These calculated values have been blurred a little, so none is exact.

For N replacing O paired with S replacing O in monoclinic HfO2 (remark: the host may rearrange around N_O–S_O(+3); a level of N_O–S_O may be missing), approximate HSE06 gives the metastable Ec − ε(3+/2+) as about 3.60 eV.
For N replacing O paired with Sr replacing Hf in orthorhombic HfO2 (Pca21) (remark: the host may rearrange around N_O–Sr_Hf(+5); N_O–Sr_Hf(+5) may not be converged), we find the approximate HSE06 metastable Ec − ε(5+/4+) to be 4.59 eV.
Within approximate HSE06, the metastable Ec − ε(0/−) for Na replacing Ca paired with a H interstitial defect in fluorite CaF2 comes to about 1.96 eV.
Approximate HSE06 predicts the metastable Ec − ε(0/−) for Y replacing Hf paired with Y replacing Hf in monoclinic ordered Hf0.5Zr0.5O2 (Pc, an ordered alloy) to be 4.46 eV.
At the approximate HSE06 level, the metastable Ec − ε(3−/4−) for Al on Si's site next to P on Si's site in HfSiO4 (I41/amd) (remark: Al_Si–P_Si(-4) has rearranged away from the named sites; some electrons of Al_Si–P_Si(-4) may be the host's own) is about 1.38 eV.
Next is Ca replacing Al paired with Ge replacing Al in alpha-Al2O3, where approximate HSE06 puts the metastable Ec − ε(0/−) at about 1.63 eV.
Applied to O replacing P paired with a vacancy on the P sublattice in GaP (remark: the host may rearrange around O_P–v_P(0); O_P–v_P can rearrange into a lower defect), approximate HSE06 gives the metastable Ec − ε(+/0) as about 1.08 eV.
